Calculated results with some random noise added

crystal  symmetry  case  functional  remark  result
monoclinic HfO2  P21/c  Sc on Hf's site next to interstitial H  approximate HSE  -  (0/2−) thermodynamic transition level below the conduction band edge 1.63 eV
BN  F$\bar{4}$3m, No. 216  As$_{\mathrm{i}}$ migration, zinc-blende, q = +5  approximate HSE  In r2SCAN a form with the displaced host atom further from the guest, or the host further rearranged, lies up to 1.0 eV below the lowest compact form  migration barrier for 3D percolation 7.31 eV
4H-SiC  -  substitutional O impurity at the C site neighboring an O interstitial  approximate HSE  -  pair binding energy for Fermi energy at the conduction band edge (energy cost of separating the pair) 3.2 eV
zinc-blende ZnTe  -  substitutional N impurity at the Te site neighboring a H interstitial  approximate HSE  the host may rearrange around N_Te–H_i(-2)  (0/2−) thermodynamic transition level above the valence band edge 1.75 eV